These calculated values have been blurred a little, so none is exact

HfZrO4 (space group Pc), complex of a single C atom replacing O and substitutional W on the Hf site at nearest-neighbour separation, an ordered alloy
functional: approximate HSE06
CBM-referenced depth of ε(0/-1): 1.27 eV

crystalline InGaZnO4, with Ga and Zn ordered in rows, nearest-neighbor pair of a missing indium atom and zinc at a gallium site
functional: approximate HSE06
remark: the host may rearrange around Zn_Ga–v_In(-1); Zn_Ga–v_In can rearrange into a lower defect; the host may rearrange around v_In(0)
pair binding energy (Zn_Ga(-1) + v_In(0) → Zn_Ga–v_In(-1)): 0.19 eV

beta-Ga2O3 (space group C2/m), Cl_O substitutional defect and one Hf atom in place of a host Ga atom on neighbouring sites
functional: approximate HSE06
complex binding energy with E_F at the host's own trapped hole's level: -0.83 eV

cubic BAs (space group F-43m), C in place of one As atom paired with substitutional Si on the B sublattice
functional: approximate HSE06
neutral binding energy: 3.59 eV

4H-SiC, nearest-neighbor pair of a missing C atom and P replacing a Si atom
functional: approximate HSE06
binding energy of the pair in charge state +2: 0.56 eV

o-HfO2 (space group Pca21), nitrogen replacing an oxygen atom
functional: approximate HSE06
remark: the host may rearrange around N_O(+5); N_O(+5) may not be converged
+5/+3 level relative to the VBM: 1.37 eV

rutile TiO2, V_O vacancy next to a H_i interstitial
functional: approximate HSE06
remark: sensitive to the host's soft mode; the atom fills the vacancy
binding energy for all-neutral constituents: 0.85 eV

Si2N2O (space group Cmc21), single O vacancy directly beside substitutional N on the O site
functional: approximate HSE06
energy gain upon N_O(0) + v_O(+2) → N_O–v_O(+2): 0.08 eV

α-Al2O3 (space group R-3c), V_Al vacancy beside substitutional C on the Al sublattice
functional: approximate HSE06
remark: v_Al can rearrange into a lower defect
binding energy (positive if they attract) (Fermi level at mid-gap): 2.58 eV

wurtzite GaN, C replacing a Ga atom paired with F on the N site
functional: approximate HSE06
binding energy (positive if they attract) (C_Ga(+1) + F_N(0) + e⁻ → C_Ga–F_N(0)): 1.39 eV

Si3N4 (space group P63/m), Cr interstitial in the +2 charge state, β-phase, unpaired electrons: 4
functional: approximate r2SCAN
diffusion barrier (along [0 0 1]): 0.29 eV

rock-salt MgO, Cl_O + V_O complex [+3]
functional: approximate r2SCAN
migration barrier (in all three dimensions): 2.38 eV

m-ZrO2, Cl_O-N_O complex
functional: approximate HSE06
remark: Cl_O–N_O(+5) may not be converged
fixed-charge binding energy (q = +5): -0.16 eV

ZrSiO4 (space group I41/amd), V_O-H_i pair
functional: approximate HSE06
binding energy (positive if they attract) (v_O(0) + H_i(-1) → v_O–H_i(-1)): 0.68 eV

silicon, Zn on Si's site next to Zn on Si's site
functional: approximate HSE06
binding energy in the neutral charge state: 2.06 eV

quartz-type GeO2, Hf on Ge's site next to Y on Ge's site
functional: approximate HSE06
remark: Hf_Ge–Y_Ge(-1) is lower with its parts further apart; Y_Ge can rearrange into a lower defect
pair binding energy for a Fermi level at the conduction band's bottom: -0.17 eV

diamond, Al on the C sublattice immediately neighbouring the C monovacancy
functional: approximate HSE06
energy released by the reaction Al_C(0) + v_C(+1) → Al_C–v_C(+1): 7.14 eV

cubic Y2O3 (space group Ia-3), interstitial oxygen
functional: approximate HSE06
(0/-2) level measured from the valence band maximum: 1.88 eV

In2O3 (space group Ia-3), interstitial Ta atom, q = +5, bixbyite
functional: approximate r2SCAN
remark: In r2SCAN a form with the displaced host atom further from the guest, or the host further rearranged, lies up to 1.2 eV below the lowest compact form
migration barrier (in all three dimensions): 1.7 eV

diamond-cubic Ge (space group Fd-3m), Sb-on-Ge substitution next to one H atom in an interstitial position
functional: approximate HSE06
pair binding energy (Sb_Ge(+1) + H_i(-1) → Sb_Ge–H_i(0)): 0.4 eV

wurtzite AlN (space group P63mc), C on N's site next to Ge on Al's site
functional: approximate HSE06
E(0/-2) − E_VBM: 5.54 eV

ZnTe (space group F-43m), Cl substituting for Te and one Cl atom in place of a host Te atom side by side
functional: approximate HSE06
binding energy for Cl_Te(+1) + Cl_Te(+1) → Cl_Te–Cl_Te(+2): 0.14 eV

SnO (space group P4/nmm), mobile interstitial Ge with charge +2, tetragonal
functional: approximate HSE06
hopping barrier for long-range diffusion (within the (0 0 1) plane): 0.3 eV

rhombohedral LaAlO3, one Sr atom in place of a host La atom in the first coordination shell of the V_O defect
functional: approximate HSE06
binding energy (positive if they attract) (Fermi level at the conduction band's bottom): 0.23 eV

α-quartz SiO2, Cu at an interstitial site in the first coordination shell of a single N atom replacing O
functional: approximate HSE06
energy released by the reaction N_O(-1) + Cu_i(+1) → N_O–Cu_i(0): 2.57 eV

SnO2 (space group P42/mnm), mobile interstitial F [-1], rutile
functional: approximate r2SCAN
rate-limiting migration barrier (along [0 0 1]): 0.07 eV

zinc-blende ZnS (space group F-43m), 1NN complex of a vacancy left by a missing S atom with a single Al atom replacing Zn
functional: approximate HSE06
location of ε(+1/-1) above the valence band edge: 2.52 eV

HfSiO4 (space group I41/amd), complex of nitrogen replacing an oxygen atom and a vacancy on the oxygen site
functional: approximate HSE06
binding energy of the +3 complex: 0.25 eV

zinc-blende InP (space group F-43m), Be on In's site next to Zn on In's site
functional: approximate HSE06
remark: the host may rearrange around Be_In–Zn_In(0)
fixed-charge binding energy for Be_In(-1) + Zn_In(-1) + 2 h⁺ → Be_In–Zn_In(0): 0.59 eV

tetragonal SrTiO3, vacancy on the strontium site next to a hydrogen atom at an interstitial site
functional: approximate HSE06
remark: sensitive to the host's soft mode; the perfect host can distort, which the reference lacks
binding energy at E_F = the conduction band's bottom: 0.93 eV

bixbyite Sc2O3, F on O's site next to Zr on Sc's site
functional: approximate HSE06
-1/-2 thermodynamic level (from VBM): 5.35 eV